Machine-learning estimates

Iron vacancy hopping in triclinic MgFe₂(CO₃)₄ (P1̄) (ion charge: 2, path: the easiest) was studied in ML-r²SCAN on a learned potential's paths, where its E_mig equals 1.64 eV.

triclinic Au₇Ga₅ (P1̄) was studied in ML-r2SCAN, where its resistivity ρ at 300 K equals 26.8 μΩ cm.